## a-HfO₂/MgRu interface
ML-r2SCAN results
remark: a learned potential made the glass
work of adhesion Wad for rigid separation: 2.18 J m⁻²

## Be3Pt on amorphous Al2O3
ML-r2SCAN results
remark: a learned potential made the glass
work of adhesion Wad for rigid separation: 2.92 J m⁻²

## a-ZrO₂/W₃Pb interface
ML-r2SCAN results
remark: a learned potential made the glass
work of adhesion Wad for rigid separation: 0.55 J m⁻²

## a-Al₂O₃/crystalline Nb₃Al interface, with 4.5 interfacial O atoms per nm²
ML-r2SCAN results
remark: a learned potential made the glass
work of adhesion Wad for rigid separation: 2.20 J m⁻²

## a-ZrO₂/Ir₃Ag interface
ML-r2SCAN results
remark: a learned potential made the glass
work of adhesion Wad for rigid separation: 1.18 J m⁻²

## a-ZrO₂/crystalline Os₃HfC₄ interface
ML-r2SCAN results
remark: a learned potential made the glass
work of adhesion Wad for rigid separation: 2.11 J m⁻²

## a-ZrO₂/SrN interface
ML-r2SCAN results
remark: a learned potential made the glass
work of adhesion Wad for rigid separation: 2.58 J m⁻²

## a-Al₂O₃/Pt₃Sn interface
ML-r2SCAN results
remark: a learned potential made the glass
work of adhesion Wad for rigid separation: 0.91 J m⁻²

## a-ZrO₂/Ni₃Sb interface
ML-r2SCAN results
remark: a learned potential made the glass
work of adhesion Wad for rigid separation: 0.59 J m⁻²

## a-HfO₂/largely disordered Mg₃Nb interface
ML-r2SCAN results
remark: a learned potential made the glass
work of adhesion Wad for rigid separation: 2.46 J m⁻²

## a-Al₂O₃/crystalline TaTi interface
ML-r2SCAN results
remark: a learned potential made the glass
work of adhesion Wad for rigid separation: 3.86 J m⁻²

## largely disordered LuNb on amorphous Al2O3 with 7 O/nm² between them
ML-r2SCAN results
remark: a learned potential made the glass
work of adhesion Wad for rigid separation: 3.27 J m⁻²